Estimates, from a fitted model

Columns: ML-estimated bulk modulus B [GPa]; ML-estimated T_m [K]; ML-estimated volume per atom [Å³ per atom]
Ho0.25Gd0.75C2 (space group I4/mmm), 100, 2300, 14.2
Sr$_2$MnO$_2$F$_2$, 89, 1600, 14.8
Ca$_2$TiGeO$_6$, 178, 2000, 10.7
NaIn3Sb2Te8, 26.7, 810, 33
KTm(GeO3)2, 79, 1600, 14.4
tantalum vanadium chromium oxide (TaVCr$_2$O$_8$), 127, 2000, 11.4
TiN$_{0.9}$P$_{0.1}$, 277, 2800, 10.1
tantalum tin iron oxide (Ta$_2$Sn$_3$Fe$_2$O$_{13}$), 176, 1800, 11.8